hexagonal Hf2Ta3Rh (P6_3/mmc); ML-r²SCAN; plasma frequency 3.23 eV
BiGaO3/Sr0.5Ba0.5TiO3, pseudomorphic on Ba0.5Ca0.5GeO3(001); an ML model of a dielectric-dependent hybrid with spin–orbit coupling (remark: this method failed a lab check); hole barrier from the first layer into the second 0.77 eV
Ta3Hf on amorphous Al2O3 with 2 O/nm² between them; ML-r²SCAN (remark: a learned potential made the glass); unrelaxed work of separation 3.00 J/m²
crystalline PtTiN2 on amorphous HfO2; ML-r²SCAN (remark: a learned potential made the glass; this method failed a lab check); effective work function 4.20 eV
amorphous Mo70N30 at 1.626 g/cm³; ML-r²SCAN (remark: a learned potential made the glass); static dielectric constant 16.5
trigonal Ta2C(0001)/Sr2Bi2O5(100) [P2_1/c] interface; ML-r2SCAN+rVV10 (remark: this method failed a lab check); work of separation 2.52 J/m²
two-layer AlGaS3 slab; ML-r2SCAN+rVV10 (remark: this method failed a lab check); work of separation 0.271 J/m²
rhombohedral La5Bi2Sb4 (R-3m); ML-r²SCAN; phonon-limited resistivity at 300 K 63 μΩ cm
melt-quenched amorphous Ti0.5Si0.27Al0.23O1.89; ML-r²SCAN (remark: a learned potential made the glass); formation energy -2.98 eV/atom
melt-quenched amorphous Nb0.8Te0.2O2.4; ML-r2SCAN+rVV10 (remark: a learned potential made the glass); Young's modulus 63 GPa
hexagonal Ca2LaGa6 (P6/mmm); ML-r²SCAN; bulk modulus 59 GPa
Er5Si3 contact on InAs(001); ML-r²SCAN; interface energy -0.93 J/m²
In0.0625Ga0.9375As0.9375P0.0625/In0.25Al0.6875Ga0.0625As0.9375P0.0625, pseudomorphic on MgS(110); ML-HSE06 with spin–orbit coupling (remark: this method failed a lab check); electron barrier from the first layer into the second 0.15 eV
hexagonal RhTi3Te5 (P6_3mc); ML-r2SCAN+rVV10; estimated band gap 0.00 eV
monoclinic SrRhO4 (C2/c); ML-HSE; estimated band gap 1.54 eV
orthorhombic GdLu7O12 (I2_12_12_1), at 300 K; ML-r²SCAN; isotopically pure lattice thermal conductivity 11.9 W/(m K)
tetragonal Fe4Rh (I4/mmm), (103)-oriented surface; ML-r²SCAN; surface energy 2.61 J/m²
cubic CaS(100)/cubic LaAlO3(110); ML-r2SCAN+rVV10 with HSE06 band edges; valence offset (film less substrate) 1.89 eV
monoclinic ordered In0.25Al0.75N (Cm), nitrogen vacancy (VN); ML-HSE (remark: further charges may be stable); transition level above valence band (+1/0) 3.33 eV
cubic MnAlNi4S8 (F-43m); ML-r²SCAN (remark: without LO-TO splitting); highest zone-center phonon 419 cm⁻¹
In2Ga17 (R-3m), (01-12) surface; ML-r²SCAN; work function 4.18 eV
cubic Se (Fd-3m), iodine at a substitutional site (ISe); ML-r2SCAN+rVV10 with HSE06 band edges (remark: further charges may be stable); transition level above valence band (+1/0) 0.85 eV
Pnnm RuSb2(110) on R-3m Ba2NF(01-12), fit 2; ML-r2SCAN+rVV10 with HSE06 band edges; valence offset (film less substrate) 0.16 eV
monoclinic HTiSc5O9 (P2_1/c), iron substituting for scandium (FeSc); ML-r2SCAN with HSE06 band edges (remark: further charges may be stable); transition level above valence band (+1/0) 1.26 eV
Y3ZrZn2 (P4/mmm); ML-GGA-PBEsol; shear modulus 34.3 GPa
ZnTe0.3125Se0.6875/ZnSe, pseudomorphic on InP(001); ML-HSE06 with spin–orbit coupling (remark: this method failed a lab check); electron barrier from the first layer into the second -0.12 eV
triclinic NiMnAl2O6 (P-1), at 300 K; ML-r2SCAN+U; isotopically pure lattice thermal conductivity 20.2 W/(m K)
monoclinic Bi2Te3 (C2/m), interstitial sulfur (S_i); an ML model of the study of a defect (r2SCAN+rVV10, against HSE06's band edges) (remark: further charges may be stable); defect's formation energy in mid-gap, under the growth that favours it 1.25 eV
Ba2Al2SnS7 (P21/m); ML-r2SCAN+rVV10; mean lattice thermal conductivity with one isotope of each element at 300 K by the Boltzmann equation in r2SCAN 1.58 W/(m K)
tetragonal HfSiS(001)/cubic VN(100) interface; ML-r2SCAN+rVV10 (remark: this method failed a lab check); work of separation 0.71 J/m²
BaTi2V4NiO12 (R3m); ML-r2SCAN+U and HSE06; static dielectric constant 26.9
tetragonal Co2GaGe (P4/mmm), (221)-oriented surface; an ML model of the study of adsorption in HSE06 (starting from r2SCAN+rVV10's structures); adsorption energy of H by HSE06 -0.31 eV